ML-r2SCAN+U gives the (311) surface of Gd5Y3O12 (space group C2/c) an ionisation energy of 5.38 eV.

ML-r²SCAN gives an orthorhombic MgFeZr<sub>4</sub>O<sub>10</sub>(1 0 0) slab (space group Amm2) an ionisation energy of 3.63 eV.

ML-r2SCAN+rVV10 gives a rhombohedral Ba<sub>3</sub>LaInSe<sub>6</sub>(10-14) slab (space group R-3c) an ionisation energy of 4.60 eV.

ML-r2SCAN+rVV10 predicts that a trigonal Ce<sub>2</sub>H<sub>2</sub>BrCl<sub>3</sub>(10-12) slab (space group P3m1) has an ionisation energy of 4.59 eV.

ML-r²SCAN gives a monoclinic LaYMo<sub>2</sub>N<sub>6</sub>(2 1 0) slab (space group C2/c) an ionisation energy of 5.16 eV.

ML-r2SCAN+rVV10 predicts that a monoclinic Nd<sub>2</sub>CrHfO<sub>5</sub>N(1 2 -1) slab (space group P2<sub>1</sub>/m) (remark: 4f levels left out) has an ionisation energy of 4.59 eV.

ML-r2SCAN+rVV10 gives a monoclinic LaBi<sub>3</sub>Ti<sub>3</sub>O<sub>12</sub>(0 1 0) slab (space group Pc) an ionisation energy of 6.39 eV.

ML-r2SCAN+rVV10 gives a rhombohedral TlYS<sub>2</sub>(0001) slab (space group R-3m) an ionisation energy of 4.56 eV.

ML-r²SCAN predicts that the (010) surface of BaMn2N2 (space group C2/c) has an ionisation energy of 2.13 eV.

ML-r²SCAN gives a tetragonal SmTeI(1 0 0) slab (space group I4<sub>1</sub>/a) (remark: 4f levels left out) an ionisation energy of 5.86 eV.

ML-r²SCAN gives the (10-1) surface of La3AgO5 (space group P21/m) an ionisation energy of 4.67 eV.

ML-r²SCAN gives an orthorhombic Na<sub>4</sub>Al<sub>2</sub>TeAs<sub>4</sub>(1 5 0) slab (space group Cmm2) an ionisation energy of 3.91 eV.

ML-r2SCAN+rVV10 gives a Hg<sub>2</sub>Nb<sub>2</sub>O<sub>7</sub> pyrochlore(2 1 1) slab an ionisation energy of 6.48 eV.

ML-r²SCAN predicts that the (110) surface of TeSReO6 (space group Pna21) has an ionisation energy of 6.22 eV.

ML-r2SCAN+U+rVV10 gives the (10-1) surface of BaRa3Sc2Cu2O8 (space group P-1) an ionisation energy of 3.21 eV.

ML-r²SCAN predicts that an orthorhombic Zn<sub>3</sub>(VO)<sub>2</sub>(PO<sub>4</sub>)<sub>4</sub>(1 1 1) slab (space group Fmm2) has an ionisation energy of 7.70 eV.

ML-r2SCAN+rVV10 gives a rhombohedral GeBi<sub>2</sub>Se<sub>4</sub>(0001) slab (space group R-3m) an ionisation energy of 5.87 eV.

ML-r2SCAN+rVV10 gives a monoclinic MgAl<sub>3</sub>SiSb<sub>5</sub>(1 2 0) slab (space group P2<sub>1</sub>/c) an ionisation energy of 4.96 eV.

ML-r²SCAN predicts that a triclinic KGaSbP<sub>3</sub>N<sub>8</sub>(1 -1 1) slab (space group P1) has an ionisation energy of 4.96 eV.

ML-r2SCAN+U+rVV10 gives a monoclinic K<sub>6</sub>Co<sub>2</sub>O<sub>7</sub>(1 0 -1) slab (space group P2<sub>1</sub>/c) an ionisation energy of 3.65 eV.

ML-r2SCAN+rVV10 gives an orthorhombic Ba<sub>2</sub>ZnSbP(0 1 0) slab (space group Cmc2<sub>1</sub>) an ionisation energy of 2.45 eV.

ML-r2SCAN+rVV10 gives an orthorhombic NaSiAsTe(0 1 0) slab (space group Pca2<sub>1</sub>) an ionisation energy of 4.30 eV.

ML-r²SCAN predicts that a monoclinic LiCu<sub>3</sub>MgSn<sub>2</sub>S<sub>7</sub>(0 1 0) slab (space group Cc) has an ionisation energy of 5.25 eV.

ML-r²SCAN predicts that a tetragonal InP<sub>3</sub>N<sub>6</sub>(1 1 0) slab (space group I-42d) has an ionisation energy of 6.44 eV.